Predictions of a model fitted to DFT for materials that may not exist (not calculations).

At the ML-r2SCAN+rVV10 level, Li (100) on Gd2BiO2 (001) (remark: this method failed a lab check) shows a work of separation of 2.07 J/m². At the ML-r2SCAN+rVV10 level, HfSe2 (0001) on CaH2 (001) (remark: this method failed a lab check) shows a work of separation of 0.36 J/m². At the ML-r2SCAN+rVV10 level, Ho (10-10) on BaSnO3 (100) (remark: this method failed a lab check) shows a work of separation of 4.51 J/m². At the ML-r2SCAN+rVV10 level, InGaO3 (11-20) on PoO2 (111) (remark: this method failed a lab check) shows a work of separation of 1.28 J/m². At the ML-r2SCAN+rVV10 level, TaSi2 (0001) on TiSi2 (021) (Cmcm) (remark: this method failed a lab check) shows a work of separation of 3.18 J/m². According to ML-r2SCAN+rVV10, Ba2Nb5O9 (001) on TiSi2 (111) (Fddd) (remark: this method failed a lab check) has a work of separation of 1.14 J/m². At the ML-r2SCAN+rVV10 level, AuSn (0001) on InP (110) (remark: this method failed a lab check) shows a work of separation of 1.22 J/m². According to ML-r2SCAN+rVV10, YOF (0001) on AlInP2 (112) [zincblende (110)] (remark: this method failed a lab check) has a work of separation of 0.69 J/m². At the ML-r2SCAN+rVV10 level, GdAlO3 (001) on CaBr2 (110) (remark: this method failed a lab check) shows a work of separation of 0.77 J/m². According to ML-r2SCAN+rVV10, Al (111) on Ag2ZnSnS4 (110) (remark: this method failed a lab check) has a work of separation of 1.12 J/m². At the ML-r2SCAN+rVV10 level, P63mc ZnO(10-10) on Immm RbO(011) (remark: this method failed a lab check) shows a work of separation of 0.59 J/m². At the ML-r2SCAN+rVV10 level, BeSe (110) on SnF3 (100) (remark: this method failed a lab check) shows a work of separation of 0.57 J/m².